CuGa5S8 in P-42m, at 300 K by ML-DFT (r2SCAN) => lattice thermal conductivity κ<sub>l</sub> in the absence of isotopic disorder 10 W/mK
Ga<sub>3</sub>VO<sub>6</sub> in No. 61, 300 K by ML-DFT (r2SCAN) => lattice thermal conductivity κ<sub>l</sub> in the absence of isotopic disorder 5 W/mK
monoclinic CoWO₆B in C2/m, at 300 K by ML-r2SCAN+U => lattice thermal conductivity κ<sub>l</sub> in the absence of isotopic disorder 13 W/mK
La<sub>3</sub>VSi<sub>6</sub>O<sub>18</sub> in No. 35, temperature: 300 by ML-DFT (r2SCAN) => average lattice thermal conductivity κ<sub>L</sub> at 300 K without isotope scattering (Boltzmann transport equation, r2SCAN) 2.0 W/mK
Cr4Cd3Fe3Si4O20 in P-1, at 300 K by ML-r2SCAN+U => lattice thermal conductivity κ<sub>l</sub> in the absence of isotopic disorder 3.1 W/mK
ScRu(PO4)2 in C2, at 300 K by ML-r2SCAN+U => lattice thermal conductivity κ<sub>l</sub> in the absence of isotopic disorder 6 W/mK
Cs<sub>3</sub>BiSe<sub>4</sub> in No. 14 by ML-r2SCAN+rVV10 => average lattice thermal conductivity κ<sub>L</sub> at 300 K without isotope scattering (Boltzmann transport equation, r2SCAN) 0.26 W/mK
Y<sub>3</sub>BiIn<sub>2</sub>Ga<sub>2</sub>Te<sub>8</sub> in No. 81, temperature: 300 by ML-r2SCAN+rVV10 => average lattice thermal conductivity κ<sub>L</sub> at 300 K without isotope scattering (Boltzmann transport equation, r2SCAN) 0.7 W/mK
Na<sub>8</sub>Zr<sub>3</sub>Cr<sub>2</sub>Sn<sub>2</sub>Se<sub>17</sub> in No. 12, temperature: 300 by ML-r2SCAN+rVV10 => average lattice thermal conductivity κ<sub>L</sub> at 300 K without isotope scattering (Boltzmann transport equation, r2SCAN) 1.3 W/mK
C<sub>7</sub>H<sub>5</sub>ON in No. 2, 300 K by ML-DFT (r2SCAN) => lattice thermal conductivity κ<sub>l</sub> in the absence of isotopic disorder 2.3 W/mK
Sb<sub>3</sub>(ScO<sub>3</sub>)S<sub>3</sub> in No. 2, 300 K by ML-DFT (r2SCAN) => lattice thermal conductivity κ<sub>l</sub> in the absence of isotopic disorder 2.1 W/mK
RbKZn<sub>2</sub>P<sub>2</sub> in No. 62, 300 K by ML-r2SCAN+rVV10 => lattice thermal conductivity κ<sub>l</sub> in the absence of isotopic disorder 2.6 W/mK
Fe7As3Cl11O8 in P1, at 300 K by ML-r2SCAN+U => lattice thermal conductivity κ<sub>l</sub> in the absence of isotopic disorder 1.0 W/mK
Mg5Ta6Ni3S4O19 in Imm2, at 300 K by ML-DFT (r2SCAN) => lattice thermal conductivity κ<sub>l</sub> in the absence of isotopic disorder 7 W/mK
Cd4SeTe3 in Pmn21 by ML-r2SCAN+rVV10 => average lattice thermal conductivity κ<sub>L</sub> at 300 K without isotope scattering (Boltzmann transport equation, r2SCAN) 3.0 W/mK
SiO(AsO<sub>4</sub>) in No. 85, 300 K by ML-r2SCAN+U+rVV10 => lattice thermal conductivity κ<sub>l</sub> in the absence of isotopic disorder 10 W/mK
NaSr<sub>2</sub>B<sub>5</sub>O<sub>10</sub> in No. 11, 300 K by ML-DFT (r2SCAN) => lattice thermal conductivity κ<sub>l</sub> in the absence of isotopic disorder 2.1 W/mK
ordered Sn<sub>0.5</sub>Si<sub>0.5</sub>F<sub>3</sub> in No. 166, 300 K by ML-DFT (r2SCAN) => lattice thermal conductivity κ<sub>l</sub> in the absence of isotopic disorder 1.5 W/mK
K2ScCrS4 in P2/m, at 300 K by ML-r2SCAN+rVV10 => lattice thermal conductivity κ<sub>l</sub> in the absence of isotopic disorder 5 W/mK
AgYO<sub>2</sub> in No. 194 by ML-DFT (r2SCAN) => average lattice thermal conductivity κ<sub>L</sub> at 300 K without isotope scattering (Boltzmann transport equation, r2SCAN) 18 W/mK
ZnGeF<sub>6</sub> in No. 2, 300 K by ML-DFT (r2SCAN) => lattice thermal conductivity κ<sub>l</sub> in the absence of isotopic disorder 5 W/mK
Pb2Be4O7 in P63mc, at 300 K by ML-DFT (r2SCAN) => lattice thermal conductivity κ<sub>l</sub> in the absence of isotopic disorder 2.3 W/mK
Co<sub>2</sub>Ga<sub>4</sub>O<sub>9</sub> in No. 12 by ML-DFT (r2SCAN) => average lattice thermal conductivity κ<sub>L</sub> at 300 K without isotope scattering (Boltzmann transport equation, r2SCAN) 25 W/mK
Rb<sub>2</sub>O in No. 225, 300 K by ML-r2SCAN+rVV10 => lattice thermal conductivity κ<sub>l</sub> in the absence of isotopic disorder 3.0 W/mK
CsRb<sub>3</sub>BaCa<sub>3</sub>P<sub>4</sub>O<sub>16</sub> in No. 62, 300 K by ML-DFT (r2SCAN) => lattice thermal conductivity κ<sub>l</sub> in the absence of isotopic disorder 0.9 W/mK
Rb<sub>2</sub>AgTaTe<sub>4</sub> in No. 70 by ML-r2SCAN+rVV10 => average lattice thermal conductivity κ<sub>L</sub> at 300 K without isotope scattering (Boltzmann transport equation, r2SCAN) 0.4 W/mK
MnMgNiO<sub>4</sub> in No. 74, 300 K by ML-r2SCAN+U => lattice thermal conductivity κ<sub>l</sub> in the absence of isotopic disorder 28 W/mK
Fr2NaBi in P63/mmc, temperature: 300 by ML-r2SCAN+rVV10 => average lattice thermal conductivity κ<sub>L</sub> at 300 K without isotope scattering (Boltzmann transport equation, r2SCAN) 0.6 W/mK
BaNiPuO<sub>6</sub> in No. 14, 300 K by ML-r2SCAN+U => lattice thermal conductivity κ<sub>l</sub> in the absence of isotopic disorder 2.4 W/mK
K<sub>3</sub>LuGe<sub>2</sub>O<sub>7</sub> in No. 194, 300 K by ML-DFT (r2SCAN) => lattice thermal conductivity κ<sub>l</sub> in the absence of isotopic disorder 1.5 W/mK
CrAlO<sub>3</sub> in No. 119 by ML-DFT (r2SCAN) => average lattice thermal conductivity κ<sub>L</sub> at 300 K without isotope scattering (Boltzmann transport equation, r2SCAN) 53 W/mK
K<sub>2</sub>ZnZrSe<sub>3</sub>S in No. 6 by ML-r2SCAN+rVV10 => average lattice thermal conductivity κ<sub>L</sub> at 300 K without isotope scattering (Boltzmann transport equation, r2SCAN) 1.4 W/mK